Calculated results with some random noise added

[approximate HSE06] hafnon (hafnium orthosilicate), H interstitial complexed with a substitutional Ti impurity at the Hf site: complex binding energy for Ti_Hf′′ + Hᵢ′ → (Ti_Hf–Hᵢ)′′′ (positive = bound) = -0.74 eV
[approximate HSE06] beta-Si3N4 (P63/m), C on Si's site next to C on Si's site: complex binding energy for C_Si× + C_Si× → (C_Si–C_Si)× (positive = bound) = -0.12 eV
[approximate HSE06] C (Fd-3m), As on C's site next to S on C's site: complex binding energy for As_C• + S_C• → (As_C–S_C)•• (positive = bound) = -1.77 eV
[approximate HSE06] alpha-quartz silicon dioxide (P3₂21, #154), Na interstitial complexed with a substitutional Hf impurity at the Si site: complex binding energy for Hf_Si× + Naᵢ• → (Hf_Si–Naᵢ)• (positive = bound) = 0.2 eV
[approximate HSE06] AlN (aluminium nitride), substitutional Ca impurity at the Al site complexed with a substitutional Be impurity at the Al site: complex binding energy for neutral defects (positive = bound) = 0.81 eV
[approximate HSE06] bixbyite indium sesquioxide, vacant O site complexed with a substitutional Sn impurity at the In site: complex binding energy for neutral defects (positive = bound) = 0.09 eV
[approximate HSE06] diamond cubic Si (Fd-3m), Pt on Si's site next to Te on Si's site: complex binding energy for Pt_Si′ + Te_Si• → (Pt_Si–Te_Si)× (positive = bound) = 1.26 eV
[approximate HSE06] GaN (gallium(III) nitride), Ga self-interstitial complexed with a substitutional Fe impurity at the Ga site (remark: Fe_Ga–Ga_i(+3) has rearranged away from the named sites): complex binding energy for Fe_Ga× + Gaᵢ••• → (Fe_Ga–Gaᵢ)••• (positive = bound) = 1.64 eV
[approximate HSE06] monoclinic gallia, substitutional In impurity at the Ga site complexed with a substitutional C impurity at the O site (remark: the host may rearrange around C_O–In_Ga(+2); the host may rearrange around C_O(+2)): complex binding energy for C_O•• + In_Ga× → (C_O–In_Ga)•• (positive = bound) = -0.28 eV
[approximate HSE06] θ-aluminium oxide, substitutional N impurity at the O site complexed with a substitutional Hf impurity at the Al site: complex binding energy for Hf_Al• + N_O′ → (Hf_Al–N_O)× (positive = bound) = 1.26 eV
[approximate HSE06] polar orthorhombic hafnium dioxide (Pca2₁, #29), H interstitial complexed with a substitutional Mg impurity at the Hf site: complex binding energy for Fermi energy at mid-gap (positive = bound) = 0.83 eV
[approximate HSE06] c-boron nitride, substitutional S impurity at the N site complexed with a substitutional C impurity at the N site: complex binding energy for neutral defects (positive = bound) = 5.16 eV
[approximate HSE06] ZnO (zinc(II) oxide), Li interstitial complexed with a substitutional Cu impurity at the Zn site: complex binding energy for Cu_Zn× + Liᵢ• + e⁻ → (Cu_Zn–Liᵢ)× (positive = bound) = 0.87 eV
[approximate HSE06] CuAu-type InGaAs₂, H interstitial complexed with a substitutional Sn impurity at the In site, ordered alloy phase: complex binding energy for Sn_In• + Hᵢ• + 2 e⁻ → (Sn_In–Hᵢ)× (positive = bound) = 0.13 eV
[approximate HSE06] HfZrO₄ (hafnium zirconate) (Pc, #7), vacant Hf site complexed with a substitutional W impurity at the Hf site, ordered alloy phase (remark: W_Hf–v_Hf(-4) may not be converged; W_Hf–v_Hf can rearrange into a lower defect; v_Hf can rearrange into a lower defect; a level of W_Hf–v_Hf may be missing): complex binding energy for W_Hf× + Va_Hf′′′′ → (W_Hf–Va_Hf)′′′′ (positive = bound) = 0.26 eV
[approximate HSE06] bixbyite scandium(III) oxide, vacant O site complexed with a substitutional Si impurity at the Sc site: complex binding energy for Fermi energy at the conduction band edge (positive = bound) = 1.98 eV
[approximate HSE06] monoclinic ZrO2 (P21/c), Al on Zr's site next to Cl on O's site: complex binding energy for Al_Zr′ + Cl_O× → (Al_Zr–Cl_O)′ (positive = bound) = 1.46 eV
[approximate HSE06] Ge (germanium), substitutional N impurity complexed with a substitutional Ga impurity: complex binding energy for Fermi energy at mid-gap (positive = bound) = 0.93 eV
[approximate HSE06] InGaZnO₄ (indium gallium zinc oxide) (P2/m, #10), substitutional Sn impurity at the In site complexed with a substitutional Si impurity at the Ga site, ordered alloy phase: complex binding energy for Si_Ga• + Sn_In• → (Si_Ga–Sn_In)•• (positive = bound) = -0.89 eV
[approximate HSE06] GaAs (gallium(III) arsenide), substitutional In impurity at the Ga site complexed with a substitutional In impurity at the Ga site: complex binding energy for In_Ga× + In_Ga× → (In_Ga–In_Ga)× (positive = bound) = 0.14 eV
[approximate HSE06] Si2N2O (Cmc21), B on Si's site next to interstitial H: complex binding energy for B_Si× + Hᵢ• → (B_Si–Hᵢ)• (positive = bound) = 0.96 eV
[approximate HSE06] ZrSiO₄ (zirconium orthosilicate) (I4₁/amd, #141), substitutional P impurity at the Si site complexed with a substitutional F impurity at the O site: complex binding energy for neutral defects (positive = bound) = 3.13 eV
[approximate HSE06] 4H-carborundum, O interstitial complexed with a C self-interstitial: complex binding energy for Cᵢ× + Oᵢ′′ → (Cᵢ–Oᵢ)′′ (positive = bound) = 1.6 eV